README: all listed values are machine-learned estimates of what the stated method would give and should not be cited as calculations or measurements. Some random noise has been added.

The estimated r2SCAN+rVV10 relaxed work of separation for the NiAl(110)/TiB(210) (FeB structure) junction incorporating an amount of H equivalent to 0.36 ML (remark: this method has passed no lab check, and failed one on pairs that react) is 2.95 J/m2.
Here the interfacial work of separation (both surfaces relaxed, impurity retained by the one that binds it more strongly) for Rh(001) bonded to ScPO4(100) (zircon structure) with Mg impurities at 1.2e15 cm⁻² in between (remark: this method failed a lab check: a work of adhesion's change between two substrates) is given by estimated r2SCAN+rVV10 as 1.2 J/m2.
Going by estimated r2SCAN, the work of adhesion (energy per area to part the interface into relaxed surfaces, leaving the impurity where the energy is lower) for Ti(0001) on Ga-ended Ti2GaC(0001) (211 MAX structure) with 5.3e14 atoms/cm² of N trapped beneath the film (remark: not checked against measurements) should be about 2.9 J/m².
The estimated r2SCAN+rVV10 data give the film-substrate work of separation (including relaxation, with the impurity remaining on the surface where it is more stable) for Nb2O5(111) (B-type pentoxide structure) coated with Ru(0001), with O at 13.9 atoms per nm² at the boundary (remark: this method failed a lab check: a work of adhesion's change between two substrates) as 0.5 J/m2.
For the relaxed separation work of the Rh(001)/LaPO4(010) (monazite structure) interface after the addition of Al at 1/3 monolayer coverage (remark: not checked against measurements), estimated r2SCAN yields 0.7 J/m².
With exchange and correlation described by estimated r2SCAN, the interfacial work of separation for the Zr(0001)/Sc2O3(110) (bixbyite structure) interface with Cl at 0.20 monolayer coverage (remark: not checked against measurements) is 1.1 J/m2.
Method: estimated r2SCAN; property: interfacial work of separation; structure: a film of Pd(001) on MoO2(-101) (tugarinovite structure) with an amount of Cl equivalent to 0.55 ML at the interface (remark: not checked against measurements); value: about 0.07 J/m².
Here the relaxed separation work (lower of the values for leaving the impurity on the film or on the substrate) for Pd(111)/rock salt-type TiN(001) with 11.2 atoms/nm² of S between film and substrate (remark: not checked against measurements) is given by estimated r2SCAN as about 0.58 J/m2.
At the estimated r2SCAN level, the interfacial work of separation for the Ta(110)-on-MoN(10-10) (δ-MoN structure) interface carrying B at 0.89 monolayer coverage (remark: not checked against measurements) is about 2.0 J/m2.
